Machine-learning estimates, not calculations

Within ML-r2SCAN+rVV10, CuAl2(110) on top of SmRh(111) is found to have a work of separation of 3.71 J/m².
ZrSi2(021) on top of MgO(100) was studied in ML-r2SCAN+rVV10 (remark: this method failed a lab check: work of separation), where its work of separation equals 0.67 J/m².
Within ML-r2SCAN+rVV10, NbIr(101) on top of In2Ge2O7(110) (remark: this method failed a lab check: work of separation) is found to have a work of separation of 2.38 J/m².
Within ML-r2SCAN+rVV10, AgAlO2(10-10) on top of CaNb2O4(100) is found to have a work of separation of 1.63 J/m².
Within ML-r2SCAN+rVV10, Pm-3n Mo3Ge(100) on Pm-3n W(100) is found to have a work of separation of 6.44 J/m².
Within ML-r2SCAN+rVV10, MnAl(001) on top of Zr5Si3(10-10) is found to have a work of separation of 3.83 J/m².
Zr(0001) on top of Si3Ge(112) [diamond structure (110)] was studied in ML-r2SCAN+rVV10 (remark: this method failed a lab check: work of separation), where its work of separation equals 3.6 J/m².
NbAs2(20-1) on top of Pm(0001) was studied in ML-r2SCAN+rVV10, where its work of separation equals 2.91 J/m².
Cu2SiS3(010) on top of Na2Te(110) was studied in ML-r2SCAN+rVV10, where its work of separation equals 0.59 J/m².
Within ML-r2SCAN+rVV10, P63/mmc LiNbO2(0001) on Fm-3m YN(100) is found to have a work of separation of 0.88 J/m².
Within ML-r2SCAN+rVV10, V3S(110) on top of Ca3PN(100) (remark: this method failed a lab check: work of separation) is found to have a work of separation of 1.81 J/m².
CdTe(110) on top of NaLuS2(10-14) was studied in ML-r2SCAN+rVV10, where its work of separation equals 0.34 J/m².
Pd3S(111) on top of NbC(100) was studied in ML-r2SCAN+rVV10, where its work of separation equals 2.72 J/m².
Within ML-r2SCAN+rVV10, P42/mnm MgTa2O6(100) on Pnma Ca2Ge(100) is found to have a work of separation of 1.14 J/m².
Ti2GaC(0001) on top of Ti5Se4(110) was studied in ML-r2SCAN+rVV10, where its work of separation equals 2.59 J/m².
Ti3InN(100) on top of Hf3AlN(021) was studied in ML-r2SCAN+rVV10, where its work of separation equals 3.74 J/m².